Here, orthorhombic BaFe₂C₂O₈ (Immm) has an ML-estimated fundamental band gap of 2.18 eV. Here, La₂AlCoO₆ has an ML-estimated fundamental band gap of 1.62 eV. Here, Cu₂Sn₀.₃₅Si₀.₆₅S₃ has an ML-estimated fundamental band gap of 1.77 eV. Here, Cs₁.₈K₀.₂TeBr₄I₂ has an ML-estimated fundamental band gap of 1.74 eV.